Surrogate-model predictions for real and hypothetical materials:

We ran ML-r2SCAN+rVV10 on non-crystalline As0.12Te0.41Se0.47 (remark: a learned potential made the glass) and found that its material density is 5.03 g/cm^3.
We ran ML-HSE06 on CuMg3O(PO4)2 in C2/m and found that its optical permittivity ε_opt is 2.74.
We ran ML-r2SCAN on KLa2ThAl2N6 in P21/m and found that its modulus of elasticity in shear is 53 GPa.
We ran ML-r2SCAN+rVV10 with HSE06 band edges on a Pm-3m HoMg(100) contact on P-6m2 InSe(0001) (remark: this method failed a lab check; 4f levels left out) and found that its barrier height ΦBn is 0.79 eV.
We ran ML-r2SCAN with HSE06 band edges on a tungsten self-interstitial (W_i) in Y2W3O12 in P21/c, #14 (remark: further charges may be stable) and found that its (0/+1) donor level above the valence band is 4.36 eV.
We ran ML-r2SCAN on Sc3Ti2RuPb in R-3m, #166 and found that its bulk modulus is 90 GPa.
When the (01-15) surface of TaVGe2 in R3 is calculated with ML-RPBE, the energy of hydrogen adsorption with the revised Perdew–Burke–Ernzerhof (RPBE) functional is -0.47 eV.
We ran ML-r2SCAN+rVV10 with HSE06 band edges on R-3c Al2O3(0001) deposited on Pnma Ca2Si(011) and found that its valence band lineup (Al2O3 measured from Ca2Si) is -5.69 eV.
When SmTiNbO6 in P-62c, #190 is calculated with ML-r2SCAN (remark: 4f levels left out), the estimated bandgap energy is 3.59 eV.
When N2S4O2 in P-1, #2 is calculated with ML-HSE06, on the structure from r2SCAN+rVV10, the optical dielectric constant ε∞ calculated with HSE06 is 3.45.
When C8H30N4O24Al2 in P-1, #2 is calculated with ML-r2SCAN+rVV10, the enthalpy of formation is -0.96 eV per atom.
When La2YCoIn in P4/mmm is calculated with ML-r2SCAN, the enthalpy of formation is -0.30 eV per atom.
We ran ML-r2SCAN with HSE06 band edges on Li on Zn's site in ZnBeSi2N4 in I-4 (remark: further charges may be stable) and found that its (-1/0) acceptor level above the valence band is 1.05 eV.
We ran ML-r2SCAN on the (-121) surface plane of Mg8Be7SnTe4S12 in P1, #1 and found that its surface energy σ is 0.47 J m⁻².
We ran ML-DD-RSH-CAM on a barium-on-tellurium antisite defect (BaTe) in Ba3Y3Ag9Te9Au2Se4 in P-1, #2 (remark: further charges may be stable) and found that its (-1/0) acceptor level above the valence band is 0.91 eV.
When Li2SO4·H2O in P21, #4 (temperature: 300) is calculated with ML-r2SCAN, the Tr(κL)/3 of the isotopically pure material at room temperature (BTE, r2SCAN functional) is 2.10 W m⁻¹ K⁻¹.
We ran ML-r2SCAN with HSE06 band edges on ScCu on AlGaN2(000-1) (remark: this method failed a lab check) and found that its barrier height ΦBn is 1.20 eV.
When Fd-3m MgAl2O4(110) deposited on R-3m MgB9N(10-11) is calculated with ML-r2SCAN+rVV10 with HSE06 band edges, the valence band lineup (MgAl2O4 measured from MgB9N) is -3.21 eV.
When the (100) surface plane of ordered Ti4GaSi0.75Sn2.25 in I-43m, #217 is calculated with an ML model of the study of adsorption in HSE06+D4 (starting from r2SCAN's structures), the H adsorption energy (HSE06+D4) is -1.04 eV.
When the MgS1−xSex (x = 0.625)/InP interface (substrate: InP(001)) is calculated with ML-HSE06 + SOC (remark: this method failed a lab check), the valence band lineup (MgS0.375Se0.625 measured from InP) is -1.45 eV.
When BiMg2O5 in Pbam, #55 is calculated with ML-r2SCAN+U and HSE06, the optical permittivity ε_opt is 4.05.
When a Sb(0001)/ZrO2(210) (polar orthorhombic hafnia structure) stack is calculated with ML-r2SCAN+rVV10 (remark: this method failed a lab check), the W_sep is 0.47 J m⁻².
When C17H17FO2 in P-1, #2 is calculated with ML-r2SCAN+rVV10, the enthalpy of formation is -0.18 eV per atom.
We ran ML-r2SCAN+rVV10, averaged at 300 K on SiSeF8 in C2, #5 and found that its average hole effective mass is 10.2 m₀.